In$_{0.0625}$Al$_{0.6875}$Ga$_{0.25}$Sb–In$_{x}$Ga$_{1-x}$Sb (x = 0.125) heterointerface, coherently strained to (001)-oriented InAs by ML-HSE06 + SOC (remark: this method failed a lab check) → electron barrier from the first layer into the second -0.48 eV
Ga$_{3}$CuNi$_{5}$Pd$_{2}$Rh [I$\bar{4}$m2] by ML-r2SCAN meta-GGA → estimated band gap 0.00 eV
BaPt gate on a-ZrO$_{2}$, with 7 O/nm² at the interface by ML-r2SCAN meta-GGA (remark: a learned potential made the glass; this method failed a lab check) → effective work function 3.98 eV
a-Mg-Al-Si-Ta-O (cation ratio Mg:Al:Si:Ta = 39:25:21:15) by an ML model of a learned potential → density 3.86 g/cm³